Properties predicted by machine learning for real and hypothetical materials (not simulated directly)

Ti6SiC4 [Cmcm] by ML-HSE06 => predicted band gap Eg 0.00 eV
PbPaF7 [P2_1/m] by ML-HSE06 => predicted band gap Eg 5.37 eV
Cs2K4Li3I3O3 [P2] by ML-HSE06 => predicted band gap Eg 3.50 eV
Au4Pt [Imma] by ML-HSE06 => predicted band gap Eg 0.00 eV
Rb2NaMoF6 [Fm-3m] by ML-HSE06 => predicted band gap Eg 4.33 eV
LiSrCl3 [Cmcm] by ML-HSE06 => predicted band gap Eg 6.60 eV
Ba12Ca18Si5O40 [Pm] by ML-HSEsol => predicted band gap Eg 4.66 eV
Sr8TaNb7Sb8O48 [R-3m] by ML-DD-r²SCANH with spin-orbit coupling => predicted band gap Eg 5.37 eV
MgZrTiZnN4 [R32] by ML-HSE06 => predicted band gap Eg 1.75 eV
Mg4Mn2O7(OH)2·H2O [Imm2] by ML-HSE06 => predicted band gap Eg 3.11 eV
Rb2MoP4Se13 [P-1] by ML-HSE06 => predicted band gap Eg 1.26 eV
LiGaSnSe4 [Pc] by ML-HSEsol => predicted band gap Eg 2.49 eV
Sb2TeSe2 [P-3c1] by ML-GW (G₀W₀@r²SCAN) => predicted band gap Eg 0.62 eV
Sr6Be2Si4C13 [Fdd2] by ML-evGW0 => predicted band gap Eg 1.35 eV
Na2MgGe [Cmcm] by ML-HSE06 => predicted band gap Eg 0.10 eV
BaAcLaTe4 [I-42d] by ML-HSE06 => predicted band gap Eg 1.75 eV
In6Te11Se4 [Cm] by ML-G0W0 with spin-orbit coupling => predicted band gap Eg 1.36 eV
AlSiCN [Cm] by ML-DD-RSH-CAM with spin-orbit coupling => predicted band gap Eg 4.44 eV
Tl6Ta5ReOCl4F30 [P1] by ML-HSE06 => predicted band gap Eg 2.74 eV
Cs6BeGe8 [Fmm2] by ML-HSE06 => predicted band gap Eg 1.82 eV
Cu2AuTaTe4 [Pma2] by ML-DD-r²SCANH with spin-orbit coupling => predicted band gap Eg 1.42 eV
AlZnCr2RhO9 [Imma] by ML-HSE06 => predicted band gap Eg 0.83 eV
K3LiF4 [C2/m] by ML-HSE06 => predicted band gap Eg 8.56 eV
NaCdIn2(PO4)3 [C2/c] by ML-HSE06 => predicted band gap Eg 5.06 eV